Rough figures, taken from calculations and perturbed at random.

Applied to C for Si in plane 4 (site 1, with 2 Ge and 2 Si as neighbours) at a contact of amorphous Ti0.62(Si,Ge)0.38 on Si0.5Ge0.5, sample 3, approximate r²SCAN (VASP, relaxed, cutoff ev: 400) gives the change in electron Schottky barrier height as 0.0 eV.
The approximate HSE06 with spin–orbit coupling value of the CBM of In0.3125Al0.6875As relative to In0.875Al0.125P for In0.875Al0.125P/In0.3125Al0.6875As on In0.375Ga0.625As(001) is about 0.63 eV.
Within approximate HSE06, the energy on the substitutional site in the interior of Ge relative to the main interface site for Ga substituting for Ge or Si at the Ge/Si(111) heterointerface (sheet concentration of 1.95×10¹⁴ atoms/cm²) comes to about -0.07 eV.
For the Ge_Zr–C_O complex in monoclinic zirconia (P21/c), approximate HSE06 gives the metastable E_CBM - E(0/−) as 1.8 eV.
The approximate r2SCAN prediction for the binding energy of the complex ((C_O-Hf_Ga)^{2+} from C_O^{+} + Hf_Ga^{+}, isolated defects minus complex) of the Hf_Ga–C_O complex in beta-gallium oxide (remark: the host may rearrange around C_O–Hf_Ga(+2)) is about -0.31 eV.
Approximate r2SCAN puts the upper limit on E_mig for 3D diffusion for migration of the Cu interstitial in zinc oxide (charge state +1) at about 1.2 eV.
